Estimated by a model fitted to DFT

LaZn₅(0001)/NbTe₂(20-1) junction by surrogate r2SCAN+rVV10 → work of separation 1.16 J/m^2
Sr(10-10)/BeO(11-20) junction by surrogate r2SCAN+rVV10 (remark: this method failed a lab check: work of separation) → work of separation 0.48 J/m^2
Mg(10-10)/AgGaSe₂(103) junction by surrogate r2SCAN+rVV10 (remark: this method failed a lab check: work of separation) → work of separation 1.22 J/m^2
TbTe(100)/TiSi(210) junction by surrogate r2SCAN+rVV10 → work of separation 1.18 J/m^2
SnO(001)/Cu₃VSe₄(100) junction by surrogate r2SCAN+rVV10 → work of separation 0.66 J/m^2
Nb₃Au(110)/WN(0001) junction by surrogate r2SCAN+rVV10 → work of separation 5.86 J/m^2
PrMg₂(111)/Fe(111) junction by surrogate r2SCAN+rVV10 → work of separation 3.06 J/m^2
Sr₂TiO₄(001)/cubic ZnS(110) junction by surrogate r2SCAN+rVV10 → work of separation 0.63 J/m^2